Estimates for ideal, clean interfaces

MgCu$_2$(110) on TiRu(110) was studied in ML-estimated r2SCAN+rVV10, where its work of separation equals 3.49 J m⁻². 4H SiC(10-10) on Ca$_2$V$_2$O$_7$(001) was studied in ML-estimated r2SCAN+rVV10, where its work of separation equals 2.22 J m⁻². Within ML-estimated r2SCAN+rVV10, ZnSnP$_2$(101) on MgGeN$_2$(010) is found to have a work of separation of 1.12 J m⁻². Within ML-estimated r2SCAN+rVV10, Cu$_2$HgSiSe$_4$(010) on Si(111) is found to have a work of separation of 1.39 J m⁻².